## Cs2TeBr2Cl4 (I4/mmm)
ML-r²SCAN+rVV10 results
m_e*: 0.55 mₑ

## CaZnF₄ (P2₁/c, monoclinic)
ML-r²SCAN results
m_e*: 0.58 mₑ

## AgZn4(AsO4)3 (I-42d)
ML-r²SCAN results
m_e*: 0.32 mₑ

## Cs₄TlF₅ (I4, tetragonal)
ML-r²SCAN results
m_e*: 1.03 mₑ

## Pb₂(IO₃)(PO₄) (P2₁/c, monoclinic)
ML-r²SCAN results
m_e*: 1.70 mₑ

## Ca5TeS6 (C2/m)
ML-r²SCAN+U results
m_e*: 0.69 mₑ

## Li3CuO2 (Ibam)
ML-r²SCAN+rVV10 results
m_e*: 0.69 mₑ

## Mn18H4Cl4N4S4 (P-1)
ML-r²SCAN+rVV10 results
m_e*: 2.03 mₑ

## Li2B3O4F3 (P212121)
ML-r²SCAN results
m_e*: 0.71 mₑ

## PaO(BO3) (Pmmn)
ML-r²SCAN+rVV10 results
m_e*: 17.5 mₑ

## LaGdCd2As2O2 (P4mm)
ML-r²SCAN results
m_e*: 0.32 mₑ

## Li₂TlAg₆Ir₃Cl₁₈ (P1̄, triclinic)
ML-r²SCAN+rVV10 results
m_e*: 3.2 mₑ

## SrCd₂(VO₄)₂ (R3̄, rhombohedral)
ML-r²SCAN results
m_e*: 4.1 mₑ

## NaLiCaBr₄ (Pnma, orthorhombic)
ML-HSE06 with spin-orbit coupling where it matters, over all directions results
m_e*: 0.41 mₑ

## La₁₀Al₈O₂₇ (P1, triclinic)
ML-r²SCAN results
m_e*: 1.44 mₑ

## Sr₃Ga₄Sb₂Te₂S₁₀ (P6̄2c, hexagonal)
ML-r²SCAN results
m_e*: 0.44 mₑ

## Pr2O3 (Ia-3)
ML-r²SCAN results
m_e*: 0.58 mₑ

## In₄GeTe₄ (I4̄3m, cubic)
ML-r²SCAN+rVV10 results
m_e*: 0.158 mₑ

## MgSc₂Te₄ (Pnma, orthorhombic)
ML-r²SCAN+rVV10 results
m_e*: 0.73 mₑ

## Sr3Mg2V3O12 (I41/acd)
ML-r²SCAN+U results
m_e*: 17.8 mₑ

## NaGaGeS4 (P21/c)
ML-r²SCAN+rVV10 results
m_e*: 0.91 mₑ

## S10H6B2N4F4 (C2/m)
ML-r²SCAN+rVV10 results
m_e*: 2.13 mₑ

## Nb2AlGaO8 (Ama2)
ML-r²SCAN results
m_e*: 1.48 mₑ

## RbCa₄H₃O₃F₆ (Pmn2₁, orthorhombic)
ML-r²SCAN results
m_e*: 0.58 mₑ

## CaAg₂GeF₈ (P4̄2m, tetragonal)
ML-r²SCAN+rVV10 results
m_e*: 0.57 mₑ

## NaYCr₂O₈ (P3̄, trigonal)
ML-r²SCAN results
m_e*: 2.68 mₑ

## CaGa₂C₂ (P3̄m1, trigonal)
ML-r²SCAN results
m_e*: 0.29 mₑ

## indium tellurate (P2₁2₁2₁, orthorhombic)
ML-r²SCAN results
m_e*: 0.254 mₑ

## Li₄MnGe₂Se₈ (C2/m, monoclinic)
ML-r²SCAN results
m_e*: 1.48 mₑ

## AgBiZnF₆ (P3̄1c, trigonal)
ML-r²SCAN results
m_e*: 1.06 mₑ

## B₁₅H₁₀N₄ (P1̄, triclinic)
ML-r²SCAN+rVV10 results
m_e*: 5.1 mₑ

## PdGeTeO₆ (P3̄1c, trigonal)
ML-r²SCAN results
m_e*: 4.5 mₑ